Estimates from a network trained on simulations for known or invented materials (not calculations)

Q: What does ML-r²SCAN with HSE06 band edges give for IrSn2 on ZnO(0001) (remark: this method failed a lab check)?
A: The Schottky barrier height for electrons is -0.33 eV.